CdPuF6 [R-3] was studied in ML-r2SCAN+U, where its hole mass equals 11.4 m_e. La2PdSiO6 [Pnma] was studied in ML-r2SCAN+rVV10, where its hole mass equals 4.1 m_e. K2ScBiTe4 [P2/m] was studied in ML-r2SCAN+rVV10, where its hole mass equals 0.66 m_e. Within ML-r2SCAN meta-GGA, potassium borofluoride [Ia-3d] is found to have a hole mass of 15.9 m_e.